This document contains no calculations or measurements, only machine-learned estimates of what each named method would give. Some random noise has been added.

Based on estimated r²SCAN, the segregation energy (final minus initial energy as the dopant leaves the semiconductor interior for the best interface site) for the Yb3Ge5 (AlB2 type with ordered vacancies)/Si(111) heterointerface hosting the Cr interstitial (remark: an idealized interface) is estimated at about -0.5 eV.
If you need the energy of segregation (dopant at the optimal interface site minus dopant in the semiconductor) for an extra Ni atom between lattice sites at the interface of Si(111) with an overlayer of CuAl (relaxed from COD 9017528) (remark: an idealized interface), estimated r²SCAN gives -1.7 eV.
For a system consisting of one Ru atom in an interstitial position at the Si(001) face beneath a layer of La (fcc) (remark: an idealized interface), the estimated r²SCAN bulk-to-interface transfer energy (dopant energy at the best interface site minus that in the semiconductor) is about -2.0 eV.
According to estimated r²SCAN, the segregation energy (dopant energy at the best interface site minus that inside the semiconductor) for Cl at an interstitial site at the interface that Si(001) forms with a-Ta0.6Si0.4O2.3 (remark: an idealized interface; a learned potential made the glass) equals -3.01 eV.
Using estimated r²SCAN, we find that the bulk-to-interface transfer energy (dopant energy at the best interface site minus that in the semiconductor) for the Gd5Si3/Si(111) heterointerface hosting Zn substituting for Si (remark: an idealized interface) is -1.9 eV.
The estimated r²SCAN functional places the segregation energy (dopant energy at the best interface site minus that inside the semiconductor) for B on the Si sublattice at the boundary between Si(110) and a film of Lu (remark: an idealized interface) at -0.98 eV.
Q: What is the estimated r²SCAN energy of segregation (dopant at the optimal interface site minus dopant in the semiconductor) for TiGe2 on Si(111) with the Mo interstitial at the interface (remark: an idealized interface)? A: about -1.8 eV.
As for interstitial Mn located at the Si(001)/Ta (bcc) boundary (remark: an idealized interface), the bulk-to-interface segregation energy with estimated r²SCAN comes out at -2.4 eV.
Checked the estimated r²SCAN energy of segregation (dopant at the optimal interface site minus dopant in the semiconductor) for one Au atom in an interstitial position located at the Si(110)/ZrGa boundary (remark: an idealized interface) and got -2.4 eV.
Property: segregation energy per dopant atom; system: a single Zn atom replacing Si at the ZrMo2/Si(001) interface (remark: an idealized interface); estimated r²SCAN value: -2.69 eV.
The estimated r²SCAN number for the segregation energy of Nb5Si3 (relaxed from COD 1528784) on Ge(111) with the Mo interstitial at the interface (remark: an idealized interface) is -2.9 eV.
